ML estimates for known or invented materials

Calculations on GeC [Pc, #7] with ML-r2SCAN+rVV10 yield an atomisation energy per atom of 5.73 eV/atom.
Calculations on Ge6AgTl [P-6m2] with ML-DFT (r2SCAN) yield an atomisation energy per atom of 3.31 eV/atom.
Calculations on GaAl2 [Fmm2, #42] with ML-r2SCAN+rVV10 yield an atomisation energy per atom of 3.46 eV/atom.
Calculations on Nb2InC [P63/mmc, #194] with ML-DFT (r2SCAN) yield an atomisation energy per atom of 6.26 eV/atom.